formula	space group	system	method	remark	result
rock-salt potassium fluoride (100)/monoclinic gallium(III) selenide (010)	-	-	ML-r2SCAN+rVV10	this method failed a lab check	W_sep 0.39 J m-2
tetragonal NaIn2PTe2	I-4m2	temperature: 300	ML-r2SCAN+rVV10	-	κ_L (avg., isotopically pure, 300 K, r2SCAN-BTE) 2.66 W/mK
Ti4Fe2O	Fd-3m	(100) surface	ML-r²SCAN	-	WF 3.54 eV
Si0.55Y0.3Al0.15O1.546N0.153 glass	-	-	an ML model of a learned potential	-	volumetric mass density 3.35 g/cm^3
cubic argon(100)/trigonal Ag2BaS2(10-11)	-	-	ML-r2SCAN+rVV10 with HSE06 band edges	-	valence band discontinuity ΔE_v (positive if higher in Ar) -6.15 eV
cubic aluminum perrhenate(111) slab	Ia-3	-	ML-r²SCAN	-	E_surf 0.30 J m-2
MgSe0.75Te0.25/In0.125Al0.625Ga0.25Sb heterostructure, strained to InP (001)	-	-	ML-HSE06 + spin-orbit coupling	this method failed a lab check	valence band discontinuity ΔE_v (positive if higher in MgSe0.75Te0.25) -1.93 eV
Sr5CdSb2P	R-3m	neutral Cd vacancy, Cd-rich	ML-r2SCAN+rVV10	-	defect formation enthalpy ΔH_f 0.51 eV
cubic Rb2UTaO6	Fm-3m	-	ML-r²SCAN	-	orientation-averaged linear expansion coefficient α(300 K) 7.8 ×10⁻⁶ K⁻¹
tetragonal CsAcNb2O7	P4/mmm	-	ML-r²SCAN	-	optical dielectric constant calculated with r2SCAN 4.29
cubic MnNiPtAl	F-43m	-	ML-r²SCAN	-	predicted band gap E_g 0.00 eV
a-SnO2/single-layer molybdenum diselenide	-	-	ML-r2SCAN with hybrid band edges	a learned potential made the glass; this method failed a lab check	conduction band discontinuity ΔE_c (positive if higher in SnO2) -1.82 eV